| Compound | Functional | Remark | Electron barrier [eV] |
|---|---|---|---|
| amorphous AlTaO4 on InGaAs2 | ML-r2SCAN with hybrid band edges | a learned potential made the glass; this method failed a lab check | 2.54 |